| formula | space group | functional | interband ε2 (3 eV) |
|---|---|---|---|
| Mg2Cu5Zn5 | Pmmm | ML-r2SCAN meta-GGA | 9 |